According to ML-HSE06+SOC, the In0.5Ga0.5As0.5625P0.4375–InGaAs (25% In) heterointerface on a (110) Ge substrate (remark: this method failed a lab check) has a valence-band edge of In0.5Ga0.5As0.5625P0.4375 above that of In0.25Ga0.75As of -0.2 eV.
According to ML-r²SCAN+rVV10 with HSE06 band edges, a film of cubic Ca (111) on hexagonal MoSe2 (0001) (remark: this method failed a lab check) has an n-type Schottky barrier of 0.5 eV.
According to ML-r²SCAN, GaGe (gallium germanide) (P-3m1) has a shear modulus of elasticity of 40 GPa.
According to ML-r²SCAN with HSE06's shift, a-La–W–Al–O–N (39.2 at.% La, 1.3 at.% W, 1.3 at.% Al, 46.1 at.% O and 12.2 at.% N) (remark: a learned potential made the glass; this method failed a lab check) has a predicted Tauc gap of 3.1 eV.
According to ML-r²SCAN+rVV10, LaSc2GaTe5 (lanthanum scandium gallium telluride) (Pm) has a predicted band gap of 0.2 eV.
According to ML-r²SCAN+rVV10, orthorhombic RuP2 (010) on top of rhombohedral MgAl2Se4 (0001) (remark: this method failed a lab check) has a work of separation W_sep of 0.3 J/m^2.
According to ML-r²SCAN+rVV10, C4H12CuN8 (P-1) has a shear modulus of elasticity of 7 GPa.
At the ML-HSE level, TaNi2Se2O (P21/m) shows a predicted band gap of 0.0 eV.
According to ML-r²SCAN, LuVCoB6 (lutetium vanadium cobalt boride) (P2/m) has a shear modulus of elasticity of 203 GPa.
According to ML-HSE, YNb3O6 (P63/mcm) has an εs of 13.
According to ML-r²SCAN+rVV10 with HSE06 band edges, an Ir (001)/SnO (001) (litharge type) stack has an n-type Schottky barrier of 0.1 eV.
According to ML-r²SCAN+rVV10, a-Zn–In–Sn–O (26.3 at.% Zn, 14.7 at.% In, 3.6 at.% Sn and 55.5 at.% O) (remark: a learned potential made the glass) has a dens. of 6.2 g/cm^3.
At the ML-r²SCAN+rVV10 level, the Al_In + In_Al antisite pair in ordered In0.5Al0.5Sb (I-42d) (charge: 0) shows an antisite pair formation energy (nearby sites) of 0.1 eV.
At the ML-r²SCAN+D3 level, a-GeAsTe (atomic ratio Ge:As:Te = 13:41:46) (remark: a learned potential made the glass) shows a predicted electronic band gap ignoring tail states of 1.1 eV.
At the ML model of a dielectric-dependent hybrid+SOC level, PbHf0.75Ti0.25O3/CaTiO3 on SrTiO3(001) (remark: this method failed a lab check) shows a valence-band edge of PbHf0.75Ti0.25O3 above that of CaTiO3 of 1.0 eV.
According to ML-HSE, Nd2(HPO3)3·H2O (P21/c) (remark: 4f levels left out) has a predicted band gap of 7.6 eV.
According to ML-r²SCAN+rVV10, a-GeSeS (atomic ratio Ge:Se:S = 31:42:27) (remark: a learned potential made the glass) has a dens. of 3.5 g/cm^3.
According to ML-r²SCAN, Nb on GaAs(110) has an interfacial energy of 0.2 J/m^2.
According to ML-r²SCAN, a crystalline HfPt/amorphous HfO2 stack, with 4.5 O/nm² at the interface (remark: a learned potential made the glass) has a rigid work of separation of 4.3 J/m^2.
According to ML-HSE, the (001) surface plane of Ac2SiO5 (C2/c) (from the bulk band edges) has an ionisation energy of 5.6 eV.
At the ML-HSE level, the In vacancy in TbInZrS5 (terbium indium zirconium sulfide) (P21/c) (remark: further charges may be stable; 4f levels left out) shows an acceptor ionization energy (-/0) of 0.8 eV.
According to ML-HSE, the (110) surface of La4Ta3NbZn8N16 (Pna21) (from the bulk band edges) has an ionisation energy of 4.7 eV.
According to ML-r²SCAN, the (010) surface of Ti5C4O (Immm) has a specific surface energy of 1.6 J/m^2.
According to ML-r²SCAN+U+rVV10, NaBr2 (C2/m) (remark: without LO-TO splitting) has a highest phonon wavenumber at q = 0 (without LO–TO splitting) of 217 cm-1.